FeBAs₂O₆ [C2/c, #15] | ML-r2SCAN+U+rVV10 shifted to the HSE06 gap | n (E ∥ c, λ = 589 nm) 2.1
rubidium sodium vanadium sulfide Rb₂NaVS₄ [Fddd, #70] | ML-r2SCAN+rVV10 shifted to the HSE06 gap | n (E ∥ c, λ = 589 nm) 2.2